{"formula": "amorphous Hf0.62Y0.25Si0.13O1.875", "xc": "ML-r²SCAN+rVV10", "remark": "a learned potential made the glass", "Young's modulus (Y) [GPa]": 129}